Machine-learning estimates, not calculations

As on Hf's site next to Si on O's site in HfO2 [Pca21] was studied in ML-predicted HSE06 (remark: shallow levels aren't counted), where its (+/−) CTL above the VBM equals 3.26 eV.
Within estimated HSE06, Nb on Cu's site next to Sc on Cu's site in Cu2O [Pn-3m] is found to have an E$_{bind}$ (positive means attraction) for (Nb$_{\mathrm{Cu}}$–Sc$_{\mathrm{Cu}}$)$^{•}$ from Nb$_{\mathrm{Cu}}^{•}$ + Sc$_{\mathrm{Cu}}^{×}$ of 0.44 eV.